crystal  symmetry  case  functional  remark  result
Y2Mo2Si  Immm  (001) facet  an ML model of the study of adsorption in HSE06+D4 (starting from r2SCAN's structures)  -  ΔE_ads of H (HSE06-D4) -0.85 eV
Au  Fm-3m  dilute Al solute  ML-r2SCAN  -  solution energy E_sol (elemental solute reference) -0.82 eV
P-3m1 NiTe2(0001) on C2/m Zn2V2O7(111)  -  -  ML-r2SCAN+rVV10 with HSE06 band edges  this method failed a lab check  n-type Schottky barrier height 0.49 eV
film of W(110) on Ta-ended Ta2N(0001) (ε-Fe2N type)  -  -  ML-r2SCAN+rVV10  this method failed a lab check  ideal work of separation (W_sep) 6.40 J/m^2
LaRu  P4/mmm  -  ML-PBEsol  -  bulk resistivity at room temperature 22.1 uOhm cm
Na2FeGeO4  Pmn21  (120) surface  ML-r2SCAN+U  -  surface energy 0.64 J/m^2
Sc2Sr3Si4  Pnma  (001) facet  ML-r2SCAN+rVV10  -  surface energy 1.01 J/m^2
PbSnO3–SrZr0.25Ti0.75O3 heterointerface, (001) orientation, at the in-plane lattice constant of PbZr0.25Ti0.75O3  -  -  an ML model of a dielectric-dependent hybrid + SOC  this method failed a lab check  CBO (second layer − the first layer) -0.05 eV
BaSnF6(10-10) [R-3] on top of ZnRh2O4(100) [Fd-3m]  -  -  ML-r2SCAN+rVV10  this method failed a lab check  separation work 1.21 J/m^2
amorphous AlO0.6N0.6 on top of GaAs  -  -  ML-r2SCAN with hybrid band edges  a learned potential made the glass; this method failed a lab check  conduction band offset (CBO, the insulator relative to the semiconductor) 1.50 eV
Im-3m Mo(100) on I4/mmm Cs2HgO2(001)  -  -  ML-r2SCAN+rVV10 with HSE06 band edges  this method failed a lab check  n-type Schottky barrier height 1.72 eV
Sc6RuZn5  Cmmm  -  ML-r2SCAN  -  plasma frequency ωp 3.41 eV